Output of a DFT surrogate:

compound  case  functional  remark  result
Pm-3m ScAl3 (111)/P63/mmc Na3As (0001)  -  ML-r2SCAN+rVV10 with HSE06 band edges  this method failed a lab check  n-type Schottky barrier height -0.05 eV
P-3m1 SnS2(0001) on Fm-3m CaTe(100)  -  ML-r2SCAN+rVV10 with HSE06 band edges  -  valence band offset Ev(film) − Ev(substrate) -2.18 eV
Pd(111) on Ta-ended Ta2N(0001) (ε-Fe2N structure)  -  ML-r2SCAN+rVV10  this method failed a lab check  separation work 5.71 J/m^2
spinel Ti3N4  (100) facet  ML-DFT (r2SCAN)  -  ionization energy 5.26 eV